These notes report only estimates from a machine-learned model of what the named methods would give, not calculations or measurements. Some random noise has been added.

According to surrogate r2SCAN, the dopant segregation energy (positive if the dopant prefers the semiconductor interior to every interface site) for one N atom in an interstitial position at the interface between Au and Ge(111) (remark: an idealized interface) equals about -0.60 eV.
Turning to Sn on the Si sublattice at the Si(111) face beneath a layer of Lu (remark: an idealized interface), the surrogate r2SCAN best-site segregation energy (interface minus semiconductor interior) amounts to -0.64 eV.
At the surrogate r2SCAN level, the interfacial dopant segregation energy for one Cr atom in an interstitial position sitting between the amorphous Hf0.9Si0.1O1.45N0.36 film and the SiGe(001) surface (remark: an idealized interface; a learned potential made the glass) is -2.40 eV.
Based on surrogate r2SCAN, the interface segregation energy for C occupying one Si site at the Si(001) face beneath a layer of amorphous HfTiO4 (remark: an idealized interface; a learned potential made the glass) is estimated at -0.9 eV.
For a system consisting of the Te-on-Si substitution in the interfacial region of Au3Zn/Si(111) (remark: an idealized interface), the surrogate r2SCAN dopant segregation energy (positive if the dopant prefers the semiconductor interior to every interface site) is about -1.7 eV.
The segregation energy (energy change on moving the dopant from inside the semiconductor to its most stable interface site) obtained with surrogate r2SCAN for V5Si3 on Ge(001) with substitutional Bi on the Ge site at the interface (remark: an idealized interface) is -1.56 eV.
Note that the surrogate r2SCAN segregation energy per dopant atom for the Ga_Ge substitutional defect at the interface between NbSi2 and Ge(110) (remark: an idealized interface) is 0.3 eV.
Surrogate r2SCAN | interstitial Cr at the Ge(111) face beneath a layer of CoSi2 (remark: an idealized interface) | energy of segregation (dopant at the optimal interface site minus dopant in the semiconductor) | about -3.00 eV
When ZrSi on Ge(001) with interstitial Ru at the interface (remark: an idealized interface) is treated with surrogate r2SCAN, the interface segregation energy (referenced to the dopant inside the semiconductor, negative if the best interface site attracts it) is about -3.3 eV.
The bulk-to-interface segregation energy obtained with surrogate r2SCAN for Zn substituting for Si at the buried interface of amorphous Tb2O3-covered Si(001) (remark: an idealized interface; a learned potential made the glass) is -1.2 eV.
For a system consisting of an extra Au atom between lattice sites at the buried interface of amorphous ScTaO4-covered Si(001) (remark: an idealized interface; a learned potential made the glass), the surrogate r2SCAN dopant segregation energy (best interface site relative to the semiconductor interior, negative if the interface is preferred) is -0.5 eV.
Modelling a single Pd interstitial at the interface that Ge(001) forms with ZrAg (remark: an idealized interface) with surrogate r2SCAN, one finds that the minimum segregation energy (interface minus semiconductor interior, at the most favourable site) is about -2.1 eV.
We consider a single Pd interstitial at the interface that SiGe(110) forms with Zr5Ge3 (remark: an idealized interface), for which the surrogate r2SCAN interface segregation energy is -1.3 eV.
For reference, the surrogate r2SCAN segregation energy (minimum dopant energy over interface sites minus its energy within the semiconductor) for substitutional Te placed at the Bi-on-Ge(111) interface (remark: an idealized interface) is -1.59 eV.
